ML-r2SCAN and r2SCAN+rVV10 predicts that K3Y2BiS6 in C2/m has a total (electronic + ionic) dielectric constant of 15.9.
ML-r2SCAN with HSE06's shift gives amorphous InGeSbTe (atomic ratio In:Ge:Sb:Te = 23:10:6:61) (remark: a learned potential made the glass; this method failed a lab check) a predicted E_Tauc of 0.71 eV.
ML-r2SCAN predicts that Mg16Al13 in #157 has a predicted E_g of 0.00 eV.
ML-r2SCAN gives the (041) surface of CaRhFe2 in Cmcm a specific surface energy of 1.23 J/m^2.
ML-r2SCAN predicts that ScAlTe3 in Pnma has a formation energy from the elements of -0.98 eV/atom.
ML-r2SCAN+rVV10 with HSE06 band edges gives I4/mmm Ba2ZrO4(001) on Fm-3m CaO(100) a valence-band edge of Ba2ZrO4 above that of CaO of -0.10 eV.
ML-RPBE gives NiAuTe (112) in #129 a RPBE adsorption energy of H of 0.08 eV.
ML-r2SCAN gives BeSiAs2 in #122 (temperature: 300) a mean κ_lat at room temperature with no phonon–isotope scattering (r2SCAN phonon BTE) of 133 W m⁻¹ K⁻¹.
ML-r2SCAN+rVV10 gives amorphous Sb30Ge20Te50 (remark: a learned potential made the glass) a ρ of 5.77 g/cc.
ML-r2SCAN+rVV10 gives the PSe2 homobilayer (remark: this method failed a lab check) an interlayer separation energy of 0.276 J/m^2.
ML-r2SCAN+rVV10 gives P4/nmm ZrSiSe(001) on Fm-3m KBr(100) (remark: this method failed a lab check) a work of interfacial separation of 0.24 J/m^2.
ML-r2SCAN gives NbPd4Zn4 in #139 a formation energy from the elements of -0.41 eV/atom.
ML-r2SCAN+U gives CaMg2VF8 in Cmmm a formation energy from the elements of -3.68 eV/atom.
ML-r2SCAN gives a stack with a mixed oxide of technetium (75%) and titanium (25%) between amorphous SiO2 and amorphous HfO2 (remark: a learned potential made the glass; this method failed a lab check; the HfO2 is largely crystalline) a V_t shift of -0.175 V.
ML-r2SCAN with HSE06 band edges gives Ba vacancy in BaZn2(VO4)2 in Cmcm (in the growth that favours it most) (remark: further charges may be stable) a midgap formation energy of 1.69 eV.
ML-r2SCAN+rVV10 gives Rb2KAuO2 in Pnnm a hole mass of 11.6 m_0.
ML-r2SCAN+rVV10 gives monolayer MoTe2 on VS2 a work of adhesion W_adh for rigid separation of 0.35 J/m^2.
ML-HSE06 gives Al on Zn's site in ZnWN2 in P63/mmc (remark: further charges may be stable) a transition level ε(1+/0) measured from the VBM of 0.96 eV.
ML-r2SCAN gives Y3Mg28Zn8Pd15 in P2/m a bare plasma frequency ω_pl of 3.91 eV.
ML-r2SCAN predicts that AlSi2As3Ir in P21/c has a B_0 of 109 GPa.
ML-r2SCAN predicts that Al3Ti4 in P63/m has a bare plasma frequency ω_pl of 2.22 eV.
ML-r2SCAN gives ThCo2Sn2 in #129 a B_0 of 108 GPa.
ML-HSE06 + spin-orbit coupling predicts that the interface of CdxMg1−xSe (x = 0.75) with AlxGa1−xSb (x = 0.1875) (substrate: AlSb(001)) (remark: this method failed a lab check) has a valence-band edge of Cd0.75Mg0.25Se above that of Al0.1875Ga0.8125Sb of -1.55 eV.
ML-r2SCAN+rVV10 predicts that amorphous Zn–In–Ga–O (16 at.% Zn, 15.1 at.% In, 12.1 at.% Ga and 56.8 at.% O) (remark: a learned potential made the glass) has an energy of formation ΔE_f of -1.76 eV/atom.